Rough figures, taken from calculations and perturbed at random.

As for Ir alloyed with Na (T = 700 K), the free energy of segregation to grain boundaries with approximate r2SCAN comes out at -0.89 eV.
For reference, the approximate HSE06 + SOC shift of the electron barrier for B for Si in plane 5 (site 4, with 4 Si as neighbours) at a contact of amorphous Ti0.50Si0.50 on Si, sample 1 is about 0.83 eV.
If approximate HSE06 + SOC is used for B for Ge in plane 2 (site 3, with 2 Ge and 2 Si as neighbours) at a contact of amorphous Ti0.62(Si,Ge)0.38 on Si0.5Ge0.5, sample 1, the resulting shift of the electron barrier is 0.24 eV.
Within the approximate HSE06 approximation, the partition energy (inside Si0.5Ge0.5 less inside Si) for Sn in place of Ge or Si at the interface of Si0.5Ge0.5 on Si(110) (1.19×10¹⁴ per cm²) (remark: the alloy is an ordered stand-in) takes the value -0.02 eV.
